None of the values below was calculated or measured; each is a machine-learned estimate of what the named method would yield. Some random noise has been added.

Based on ML-r2SCAN+rVV10, the relaxed work of adhesion for the Ag(111)/SrO(001) (rock salt structure) junction incorporating O at an areal density of 7.6 nm^-2 (remark: this method failed a lab check: a work of adhesion's change between two substrates) is estimated at 1.3 J/m².
With ML-HSE06, the binding energy (drop in energy from two distant neutral defects to one neutral pair) for the 1NN complex of Ag on the Ge sublattice with one Co atom in an interstitial position in germanium is 1.17 eV.
Note that the ML-HSE06 neutral-pair binding energy for the Ta_Ge substitutional defect directly beside N occupying one Ge site in SiGe, ordered as zinc blende (the real alloy is random) is 1.2 eV.
When the Ta(110)/Al-ended Ti2AlN(0001) (211 MAX structure) boundary decorated with S at an areal density of 2.6 nm^-2 (remark: this method has passed no lab check, and failed one on pairs that react) is treated with ML-r2SCAN+rVV10, the relaxed adhesion energy (work per area to split the interface, minimized over which surface keeps the impurity) is about 2.7 J/m².
In the case of Nb(110) deposited over 3/4 ML of S on niobium monoxide-type NbO(110) (remark: not checked against measurements), the work of separation (relaxed separated slabs minus the joined interface, per unit area, with the impurity on its preferred side) from ML-r2SCAN is 2.1 J/m2.
What does ML-HSE06 give for the trap binding energy (last interstitial only, all species neutral, positive if trapped) of the complex formed when the Na_i defect joins a cluster of two S substituted next to a vacancy in germanium? 2.46 eV.
Based on ML-HSE06, the binding energy (cost of moving the two defects far apart, all species neutral) for an interstitial Ag atom paired with one Nb atom in an interstitial position at nearest-neighbour distance in zircon, ZrSiO4 is estimated at -0.1 eV.
In the ML-HSE06 description of S at an interstitial site attached to a complex of one vacancy and one Se on adjoining lattice sites in silicon, the interstitial detachment energy (cost of moving the added interstitial far from the cluster, all species neutral) is 5.2 eV.
